Estimates, from a fitted model

ML-estimated band-gap energy [electron volts]:
Hf2Hg3Na2Te8: 0.99
In0.2Al0.8As [F-43m, no. 216]: 2.14
Cs0.5K0.5I: 5.72
TaH3Co2CCl2O3: 2.69
LiNd2O6Ta: 4.58
potassium digermanate (K2Ge2O5) [Cc, no. 9]: 4.91
Li2TmReO6: 2.45
Al0.2Ga0.8AgS2: 2.81